Predictions of a model fitted to DFT for possibly hypothetical materials (not calculations)

Crystal; Symmetry; Functional; Estimated VBM–CBM gap [eV]
BaZnSbTe4; C2/m; ML-r2SCAN+rVV10; 0.0